Estimated by a model fitted to DFT

ML-DFT-HSE06 predicts that Cd on Hf's site next to interstitial Cr in monoclinic HfO2 (space group P21/c) (remark: shallow levels aren't counted) has a (3+/2+) level relative to the valence band maximum of 0.12 eV.